Crystal	Symmetry	Case	Functional	Remark	Result
InAs/InxAl1−xAs (x = 0.8125) (substrate: GaSb(001))	-	-	ML-HSE06 with spin–orbit coupling	this method failed a lab check	valence-band edge of InAs above that of In0.8125Al0.1875As 0.0 eV
ZrCa11Br2N8(010) surface	P21/m	-	ML-r²SCAN	-	surface energy 0.9 J m⁻²
AlP/GaAs1−xPx (x = 0.25) (substrate: In0.0625Ga0.9375As(001))	-	-	ML-HSE06 with spin–orbit coupling	this method failed a lab check	conduction-band edge of GaAs0.75P0.25 above that of AlP 0.4 eV
Sc3In2N5	Cmmm	-	ML-TASK	-	estimated energy band gap 1.4 eV
Y2In6GeBi3Te4	Amm2	(010) surface	ML-r2SCAN+rVV10	-	E_vac − E_F 4.3 eV
CaCu2SiSe4	Pmn21	calcium antisite on the copper site, at the chemical potential limit most favorable to the defect	ML-r2SCAN with HSE06 band edges	further charges may be stable	defect formation energy E^f for a mid-gap Fermi level 1.9 eV
Bi2O3(−101)–Bi(0001) interface	-	-	ML-r2SCAN+rVV10	this method failed a lab check	work of separation 0.3 J m⁻²
HoRh(100)/BaSiO3(001) contact	-	-	ML-r2SCAN+rVV10 with HSE06 band edges	this method failed a lab check; 4f levels left out	Schottky barrier height for electrons 1.7 eV
PbZrO3/LaGaO3 (substrate: NaTa0.75Nb0.25O3(001))	-	-	an ML model of a dielectric-dependent hybrid with spin–orbit coupling	this method failed a lab check	valence-band edge of PbZrO3 above that of LaGaO3 1.1 eV
Rb2Sb4S7(101) surface	P-1	-	ML-r2SCAN+rVV10	-	surface energy 0.3 J m⁻²
ZnIn(100) surface	Pm-3m	-	ML-r²SCAN	-	E_vac − E_F 4.1 eV
NbScO4(110) surface	Pbcn	from the bulk band edges	ML-r²SCAN	-	ionisation energy 7.4 eV